1. Ti2Zr8NiSb5 in I422: ML-DFT-r2SCAN modulus of rigidity (G) 60 GPa
2. β-AlGaO3/β-Al0.75In0.25GaO3 (substrate: β-Al0.5In0.5GaO3(001)): an ML model of a dielectric-dependent hybrid + SOC (remark: this method failed a lab check) conduction band offset E_c(β-Al0.75In0.25GaO3) − E_c(β-AlGaO3) -0.39 eV
3. ordered InAs0.8P0.2 in I-4m2: ML-r2SCAN+rVV10 formation enthalpy -0.35 eV/atom
4. Ti3InN in Cmcm, (010) surface: ML-DFT-r2SCAN surface energy per unit area 1.86 J/m2
5. MoSe2(0001) on top of LaCuO2(01-12), lattice match 2: ML-r2SCAN+rVV10 (remark: this method failed a lab check) work of interfacial separation 0.43 J/m2
6. Cu2S(101)/LiF(100) interface: ML-r2SCAN+rVV10 with HSE06 band edges valence band offset E_v(Cu2S) − E_v(LiF) 4.60 eV
7. AlGaAs (Al content 56.25%)/SiGe (Ge content 3.125%) (substrate: GaAs(001)): ML-HSE06 + SOC (remark: this method failed a lab check) conduction band offset E_c(Si0.96875Ge0.03125) − E_c(Al0.5625Ga0.4375As) -0.85 eV
8. SrYCuPt3 (001) in P4/nmm: ML-DFT-r2SCAN surface energy per unit area 0.82 J/m2
9. Be3Au on HfO2: ML-DFT-r2SCAN (remark: a learned potential made the glass) unrelaxed W_ad 3.24 J/m2
10. SrB2O3(OH)2 in P2/c: ML-r2SCAN+rVV10 hole effective mass m_p* 4.9 m_e
11. Zr5MoAsAuN6 (11-20) in R3m: ML-RPBE RPBE adsorption energy of N -0.44 eV
12. Pb(111)/ML WSi2N4 junction: ML-r2SCAN+rVV10 with HSE06 band edges (remark: this method failed a lab check) barrier height Φ_Bn 0.64 eV
13. ordered Ga0.875Al0.125P in F-43m, substitutional Th on the P site (Th_P): ML-DFT-HSE06 (remark: further charges may be stable) (-/0) CTL above the VBM 1.44 eV
14. K2Cu2O3 in I4_1/amd, K_Cu–Cu_K double antisite, charge: 0: ML-DFT-r2SCAN formation energy of a close antisite pair 2.19 eV
15. Ca6HfO8 in Fm-3m, substitutional Mn on the Hf site (Mn_Hf): ML-r2SCAN with HSE06 band edges (remark: further charges may be stable) (-/0) CTL above the VBM 3.27 eV
16. anhydrous magnesium chloride in Fm-3m: ML-r2SCAN and r2SCAN+rVV10 static dielectric constant κ 6.55